Machine-learning estimates for materials that may not exist:

monoclinic Ga2O3(100)/NdOCl(001) heterointerface / ML-r2SCAN+rVV10 with HSE06 band edges (remark: 4f levels left out) / valence band offset E_v(Ga2O3) − E_v(NdOCl) 0.3 eV
LaOF(101)/InN(10-10) heterointerface / ML-r2SCAN+rVV10 with HSE06 band edges / valence band offset E_v(LaOF) − E_v(InN) -1.7 eV
Fm-3m CaS(100) on R-3m RbPrSe2(10-14), fit 3 / ML-r2SCAN+rVV10 with HSE06 band edges (remark: 4f levels left out) / valence band offset E_v(CaS) − E_v(RbPrSe2) -0.5 eV
P63mc PbI2(0001) on P3221 SiO2(10-11), fit 2 / ML-r2SCAN+rVV10 with HSE06 band edges / valence band offset E_v(PbI2) − E_v(SiO2) 3.1 eV
cubic CdSe(110)/ZnSe(110) heterointerface / ML-r2SCAN+rVV10 with HSE06 band edges / valence band offset E_v(CdSe) − E_v(ZnSe) -0.1 eV
cubic CsPbBr3(100)/cubic HfO2(110) heterointerface, coincidence cell 2 / ML-r2SCAN+rVV10 with HSE06 band edges / valence band offset E_v(CsPbBr3) − E_v(HfO2) 2.8 eV
InS(010)/NaHF2(01-12) heterointerface / ML-r2SCAN+rVV10 with HSE06 band edges / valence band offset E_v(InS) − E_v(NaHF2) 4.4 eV
CaSnF6(01-12)/IrP3(100) heterointerface / ML-r2SCAN+rVV10 with HSE06 band edges / valence band offset E_v(CaSnF6) − E_v(IrP3) -6.4 eV